## LiUO3Br [C2/c], at 300 K
ML-r2SCAN results
phonon thermal conductivity of the isotopically pure crystal: 1.98 W/mK

## Li3Ru17 [P-6m2, #187]
ML-r2SCAN results
bulk modulus K: 212 GPa

## Sc2RuAu [Fm-3m, #225], neutral vacant Au site, Au-rich
ML-r2SCAN results
E_form: 1.57 eV

## A15 W, dilute Mg dopant
ML-r2SCAN results
enthalpy of solution from the pure element: 1.41 eV

## CaYTlGeO6 [Pc, #7]
ML-HSE06 results
remark: without LO-TO splitting
highest-frequency Γ mode without LO–TO splitting: 687 cm-1

## InPO4 [C2/m, #12]
ML-r2SCAN results
ε_inf: 2.98

## Si0.90625Ge0.09375/Si0.65625Ge0.34375 on Si0.75Ge0.25(001)
ML-HSE06 + SOC results
remark: this method failed a lab check
CBM of Si0.65625Ge0.34375 relative to Si0.90625Ge0.09375: 0.19 eV

## SrFe2Co2B [Cmmm, #65]
ML-r2SCAN results
ΔEf: 0.08 eV/atom